| Compound | Symmetry | Method | Lateral contraction ratio ν |
|---|---|---|---|
| Sc35In3Sb7Te30S2 | R-3m | ML-r²SCAN | 0.244 |